Estimated by a model fitted to DFT

Cr migration by the interstitial mechanism in SnO2 [P42/mnm] (rutile, charge +2) was studied in estimated r²SCAN, where its migration barrier equals 0.82 eV.